Surrogate-model predictions for known or invented materials (not calculations):

[ML-r2SCAN+rVV10 with HSE06 band edges] PtSb(10-10) (P6₃/mmc)/Rb₂HgO₂(001) (I4/mmm) contact (remark: this method failed a lab check): electron barrier = 2.6 eV
[ML-r2SCAN+rVV10 with HSE06 band edges] Cd(0001) (P6₃/mmc)/Xe(100) (Fm-3m) contact (remark: this method failed a lab check): electron barrier = 2.7 eV